Estimates for ideal, clean interfaces

ML-r2SCAN+rVV10 run on Sn(101) deposited on HoRh(110) finished: interfacial work of separation = 2.25 J/m2
ML-r2SCAN+rVV10 run on ScGe(010) deposited on Dy2O2Te(101) (remark: this method failed a lab check: work of separation) finished: interfacial work of separation = 1.25 J/m2
ML-r2SCAN+rVV10 run on Fm-3m Pb(110) on Pbcn AlTaO4(010) (remark: this method failed a lab check: work of separation) finished: interfacial work of separation = 0.47 J/m2
ML-r2SCAN+rVV10 run on Pd2B(010) deposited on TmIn3(110) finished: interfacial work of separation = 2.98 J/m2
ML-r2SCAN+rVV10 run on Cmcm Pd3S(111) on Im-3m Li(110) finished: interfacial work of separation = 2.7 J/m2
ML-r2SCAN+rVV10 run on Ti2N(110) (anti-rutile type) covered by Rh(001) (remark: this method has passed no lab check, and failed one on pairs that react) finished: interfacial work of separation = 4.89 J/m2
ML-r2SCAN+rVV10 run on RuSi(110) deposited on SrSnO3(001) finished: interfacial work of separation = 2.1 J/m2
ML-r2SCAN+rVV10 run on Pm-3m TbHg(111) on C2/c ZnSiO3(100) (remark: this method failed a lab check: work of separation) finished: interfacial work of separation = 2.78 J/m2
ML-r2SCAN+rVV10 run on Fm-3m YH2(110) on Fm-3m Na2Te(110) (remark: this method failed a lab check: work of separation) finished: interfacial work of separation = 0.89 J/m2
ML-r2SCAN+rVV10 run on Nb3Si(100) deposited on SiTe2(10-10) finished: interfacial work of separation = 2.75 J/m2
ML-r2SCAN+rVV10 run on CuAlTe2(001) deposited on Pb2O3(10-1) finished: interfacial work of separation = 0.43 J/m2
ML-r2SCAN+rVV10 run on YAg(111) deposited on LaNbO4(010) (remark: this method failed a lab check: work of separation) finished: interfacial work of separation = 1.33 J/m2